Estimates, from a fitted model

# ML-estimated volume per atom [Å³]; ML-estimated Debye temperature [K]; ML-estimated bulk modulus K [gigapascals]
F1 H6 N1 Na1 O4 Sb1 10.39 316 23
Sr2NdFeO5 14.46 404 120
Ag1 Ca3 O9 Rh2 12.02 411 130
ZnGa4Se7 24.0 250 47
LiSr<sub>0.99</sub>Eu<sub>0.01</sub>H<sub>3</sub> 11.23 539 41
F11 Na1 V1 Zr2 14.29 337 43
Y5Ti4 25.4 264 56
Ag2 S4 Zn1 Zr1 21.1 226 59
H7 N1 O6 P2 S2 Se4 14.24 237 18
Rb3SiPSe7 30.8 151 17
Hf<sub>0.25</sub>Mn<sub>0.75</sub>Ge<sub>2</sub> 15.54 407 120
TlH7Na5O2 13.58 280 18
Pmn21 SrAl4S7 22.1 332 39
Nd1 Pt2 Sn1 20.8 226 120
Cu1 O5 Tm2 Zn1 12.00 394 150
Ca1 Cr1 Nb1 S6 Sr1 20.5 320 61
Cu1 O1 S1 14.02 337 77
Co1 Te2 Ti1 21.5 226 46
FeSbS4 20.3 281 41
Sb3 Se1 28.6 196 44
BaNi2H8Os 9.71 317 47
As54Os17 18.13 367 150
Ce2SiSe5 25.9 230 57
K4 O5 Sr1 Ti1 18.58 329 46